Machine-learning estimates for materials that may not exist (not calculations)

Formula; Space group; Functional; ΔHf [eV/atom]
Mn3 Pb1 S9 Sn2 Sr3; Pnma, no. 62; ML-r2SCAN+rVV10; -1.4